* MgZnCd2Se4 (space group I-42m), Zn vacancy, in the growth that favours it most: ML-r2SCAN+rVV10 with HSE06 band edges (remark: further charges may be stable) midgap formation energy 1.7 eV
* strontium palladium arsenide (Sr3PdAs2) (space group Pnma), iridium at an interstitial site: an ML model of the study of a defect (r2SCAN+rVV10, against HSE06's band edges) (remark: further charges may be stable) defect formation energy E_f (EF at midgap, most favorable chemical potentials) 2.2 eV
* corundum-type Mg4Nb2O9, lead at an interstitial site: an ML model of the study of a defect (r2SCAN, against HSE06's band edges) (remark: further charges may be stable) defect formation energy E_f (EF at midgap, most favorable chemical potentials) 4.0 eV
* Zn2Ge2As3P (space group C2), nitrogen substituting for phosphorus, at the allowed chemical potentials that minimize its formation energy: ML-r2SCAN with HSE06 band edges (remark: further charges may be stable) midgap formation energy 1.7 eV
* V5Si4O13F2 (space group P1), native vanadium interstitial, at the allowed chemical potentials that minimize its formation energy: ML-r2SCAN+rVV10 with HSE06 band edges (remark: further charges may be stable) midgap formation energy 2.9 eV
* Ba2MgGe2O7 (space group P-421m), platinum substituting for magnesium, at the allowed chemical potentials that minimize its formation energy: ML-r2SCAN with HSE06 band edges (remark: further charges may be stable) midgap formation energy 1.5 eV
* SbB3O6 (space group P213), oxygen vacancy, at the allowed chemical potentials that minimize its formation energy: ML-r2SCAN with HSE06 band edges (remark: further charges may be stable) midgap formation energy 2.3 eV
* Bi2Se3 (dibismuth triselenide) (space group Pnma), nitrogen substituting for selenium: an ML model of the study of a defect (r2SCAN+rVV10, against HSE06's band edges) (remark: further charges may be stable) defect formation energy E_f (EF at midgap, most favorable chemical potentials) 2.9 eV
* La3Sb5O12 (space group I-43m), Ge on Sb's site: an ML model of the study of a defect (r2SCAN, against HSE06's band edges) (remark: further charges may be stable) defect formation energy E_f (EF at midgap, most favorable chemical potentials) 1.2 eV
* Bi2CaO2Se2 (space group P1), strontium substituting for bismuth: an ML model of the study of a defect (r2SCAN, against HSE06's band edges, with one trapped carrier's self-interaction removed) (remark: further charges may be stable) defect formation energy E_f (EF at midgap, most favorable chemical potentials) 0.4 eV
* RbTl3Se2 (space group C2/m), F on Se's site, in the growth that favours it most: ML-r2SCAN with HSE06 band edges (remark: further charges may be stable) midgap formation energy 0.8 eV
* Tl3Sc2US6 (space group C2/m), U vacancy, in the growth that favours it most: ML-r2SCAN with HSE06 band edges (remark: further charges may be stable) midgap formation energy 0.2 eV
* BaTi6O13 (barium hexatitanate) (space group P-1), lead substituting for titanium: an ML model of the study of a defect (r2SCAN, against HSE06's band edges) (remark: further charges may be stable) defect formation energy E_f (EF at midgap, most favorable chemical potentials) 1.8 eV
* La2MgPtO6 (space group P21/c), Ca on La's site, in the growth that favours it most: ML-r2SCAN with HSE06 band edges (remark: further charges may be stable) midgap formation energy -0.5 eV
* Ga16Si7SnTe7S (space group Ima2), Te on Ga's site, in the growth that favours it most: ML-r2SCAN+rVV10 with HSE06 band edges (remark: further charges may be stable) midgap formation energy 2.3 eV
* Bi2TeS2 (space group R3m), fluorine substituting for tellurium, at the allowed chemical potentials that minimize its formation energy: ML-r2SCAN+rVV10 with HSE06 band edges (remark: further charges may be stable) midgap formation energy 0.4 eV
* CdInSbSe (space group R3m), gallium substituting for selenium, at the allowed chemical potentials that minimize its formation energy: ML-r2SCAN+rVV10 with HSE06 band edges (remark: further charges may be stable) midgap formation energy 1.5 eV
* MgFe3Te2Se2 (space group Cc), Te vacancy, in the growth that favours it most: ML-r2SCAN+rVV10 with HSE06 band edges (remark: further charges may be stable) midgap formation energy 2.7 eV
* GeSeO (space group P21/c), interstitial O, in the growth that favours it most: ML-r2SCAN+rVV10 with HSE06 band edges (remark: further charges may be stable) midgap formation energy 1.5 eV
* Ba3NiTa2O9 (barium nickel tantalate) (space group P-3m1), native barium interstitial, at the allowed chemical potentials that minimize its formation energy: ML-r2SCAN with HSE06 band edges (remark: further charges may be stable) midgap formation energy 6.8 eV
* cesium thallium tin sulfide (CsTlSnS3) (space group P-1), cesium vacancy, at the allowed chemical potentials that minimize its formation energy: ML-r2SCAN with HSE06 band edges (remark: further charges may be stable) midgap formation energy 0.4 eV
* BeTe (space group P63mc), Zn on Be's site: an ML model of the study of a defect (r2SCAN, against HSE06's band edges, with one trapped carrier's self-interaction removed) (remark: further charges may be stable) defect formation energy E_f (EF at midgap, most favorable chemical potentials) 0.1 eV
* magnesium tin selenide (MgSnSe3) (space group Fddd), magnesium vacancy, at the allowed chemical potentials that minimize its formation energy: ML-r2SCAN with HSE06 band edges (remark: further charges may be stable) midgap formation energy 1.4 eV
* potassium niobium oxide (K8Nb2O9) (space group P-1), niobium-on-potassium antisite defect, at the allowed chemical potentials that minimize its formation energy: ML-r2SCAN with HSE06 band edges (remark: further charges may be stable) midgap formation energy 1.3 eV
* SrBi2Ta2O9 (space group Cmc21), Sn on Bi's site: an ML model of the study of a defect (r2SCAN, against HSE06's band edges) (remark: further charges may be stable) defect formation energy E_f (EF at midgap, most favorable chemical potentials) 1.1 eV
* KAsTe (space group R-3m), potassium vacancy, at the allowed chemical potentials that minimize its formation energy: ML-r2SCAN+rVV10 with HSE06 band edges (remark: further charges may be stable) midgap formation energy 0.7 eV
* Mg2HgS3 (space group Fdd2), N on S's site, in the growth that favours it most: ML-r2SCAN with HSE06 band edges (remark: further charges may be stable) midgap formation energy 3.6 eV
* barylite-1O (BaBe2Si2O7), actinium substituting for barium, at the allowed chemical potentials that minimize its formation energy: ML-r2SCAN with HSE06 band edges (remark: further charges may be stable) midgap formation energy -0.1 eV
* Ca4Bi2O (space group I4/mmm), Pd on Ca's site, in the growth that favours it most: ML-r2SCAN+rVV10 with HSE06 band edges (remark: further charges may be stable) midgap formation energy 1.4 eV
* Cu2CdSnSe2S2 (space group Fmm2), Li on Cd's site, in the growth that favours it most: ML-r2SCAN with HSE06 band edges (remark: further charges may be stable) midgap formation energy 0.3 eV
* cadmium zinc selenide (CdZn2Se3) (space group Cc), lithium substituting for zinc: an ML model of the study of a defect (r2SCAN+rVV10, against HSE06's band edges) (remark: further charges may be stable) defect formation energy E_f (EF at midgap, most favorable chemical potentials) 0.1 eV
* barium lanthanum indium oxide (BaLa2In2O7) (space group P42/mnm), hydrogen at an interstitial site, at the allowed chemical potentials that minimize its formation energy: ML-r2SCAN with HSE06 band edges (remark: further charges may be stable) midgap formation energy 0.6 eV